triclinic CsAl3SnF12 [P1, triclinic] by ML-r²SCAN => hole effective mass 8.6 m_0